According to ML-r2SCAN, Ca3Pt8Pd in No. 160 has a states at Fermi level of 0.600 per eV per atom.